{"compound": "Ga2Cu13Ni8", "space_group": "P-1", "method": "ML-r2SCAN meta-GGA", "remark": "without LO-TO splitting", "ω_max(Γ) [cm⁻¹]": 288}
{"compound": "Al(001) on Sc2Si2O7(110) (thortveitite structure)", "method": "ML-r²SCAN+rVV10 with HSE06 band edges", "electron barrier height [eV]": 1.38}
{"compound": "Ca2NiRuSi2", "space_group": "P-4m2, No. 115", "method": "ML-r2SCAN meta-GGA", "plasma frequency [eV]": 3.40}
{"compound": "film of largely disordered Zr3Pt on a-Al2O3", "method": "ML-r2SCAN meta-GGA", "remark": "a learned potential made the glass", "unrelaxed W_sep [J m-2]": 3.88}
{"compound": "Sr(OH)2", "space_group": "P-3m1", "method": "ML-r²SCAN+rVV10", "shear modulus μ [GPa]": 18.1}
{"compound": "MgY3O9", "space_group": "C2/c, No. 15", "method": "ML-r²SCAN+U", "shear modulus μ [GPa]": 49}
{"compound": "amorphous 74.2SiO2·20.1Al2O3·5.7Ta2O5", "method": "ML-r2SCAN meta-GGA", "remark": "a learned potential made the glass", "estimated band gap Eg including band-tail states [eV]": 4.09}
{"compound": "crystalline TiVN2 on amorphous ZrO2", "method": "ML-r2SCAN meta-GGA", "remark": "a learned potential made the glass", "unrelaxed W_sep [J m-2]": 1.84}
{"compound": "junction between In0.125Al0.3125Ga0.5625N and GaN (substrate: GaN(10−10))", "method": "ML-HSE06+SOC", "remark": "this method failed a lab check", "conduction band discontinuity ΔEc (positive if higher in GaN) [eV]": 0.02}
{"compound": "amorphous Si89Zr11 oxynitride with 25% N", "method": "ML-r²SCAN with HSE06's shift", "remark": "a learned potential made the glass; this method failed a lab check", "estimated Tauc bandgap Eg [eV]": 4.40}
{"compound": "Dy2SnS5(110) surface", "space_group": "Pnma, No. 62", "system": "from the bulk band edges", "method": "ML-r2SCAN meta-GGA", "remark": "4f levels left out", "IP [eV]": 5.98}
{"compound": "TiAl3(001) [I4/mmm]/MgSe2(110) [Pa-3] interface", "method": "ML-r²SCAN+rVV10", "remark": "this method failed a lab check", "work of separation [J m-2]": 2.42}
{"compound": "Pd5As3(110) surface", "space_group": "Pmc2_1, No. 26", "method": "ML-r2SCAN meta-GGA", "electron work function [eV]": 4.86}
{"compound": "Hf7V5Se12S12", "space_group": "P2/m", "method": "ML-r²SCAN+rVV10", "enthalpy of formation [eV per atom]": -1.34}
{"compound": "SiMnZr2Se2", "space_group": "P6_3/mmc, No. 194", "system": "Vac_Se^{×}, Se-rich", "method": "ML-r2SCAN meta-GGA", "E_f [eV]": 3.65}
{"compound": "Ho2SrGe4O12", "space_group": "P-1, No. 2", "method": "ML-r2SCAN meta-GGA", "shear modulus μ [GPa]": 44.6}